Properties predicted by machine learning for possibly hypothetical materials:

ML-HSE06 run on Ce5Mn5O40P4V6 in P-1 finished: predicted VBM–CBM gap = 1.61 eV
ML-HSE06 on a learned potential's paths run on Ga2InPd in P2_1/c, indium diffusion via vacancies, path: the easiest finished: E_mig = 1.05 eV